Within ML-DFT-r2SCAN, Ca2BiCuO6 [P21/c] is found to have an electron Frohlich coupling of 2.08.
a film of AuCu3 on AlN(0001) was studied in ML-r²SCAN with HSE06 band edges (remark: this method failed a lab check), where its hole barrier equals 3.11 eV.